Machine-learning estimates, not calculations

monoclinic TaSb2(001)/cubic ZnTe(110) interface | surrogate r²SCAN+rVV10 (remark: this method failed a lab check: work of separation) | interface separation energy 1.22 J m-2
tetragonal ZnF2(110)/cubic CdTe(100) interface | surrogate r²SCAN+rVV10 | interface separation energy 0.4 J m-2
monoclinic HfTe3(001)/cubic Ir(100) interface | surrogate r²SCAN+rVV10 | interface separation energy 1.91 J m-2
tetragonal Mo5Si3(110)/orthorhombic LiC(011) interface | surrogate r²SCAN+rVV10 (remark: this method failed a lab check: work of separation) | interface separation energy 1.78 J m-2
C2/m TaSb2(001) on Fddd TiGe2(010) | surrogate r²SCAN+rVV10 | interface separation energy 2.47 J m-2
trigonal GeO2(10-11)/rhombohedral AlF3(11-20) interface | surrogate r²SCAN+rVV10 | interface separation energy 1.01 J m-2
Au(001)/Nb2C(01−11) stack | surrogate r²SCAN+rVV10 (remark: this method has passed no lab check, and failed one on pairs that react) | work of interfacial separation per unit area 3.32 J m-2
tetragonal TiH2(101)/monoclinic TaTe2(20-1) interface | surrogate r²SCAN+rVV10 | interface separation energy 0.7 J m-2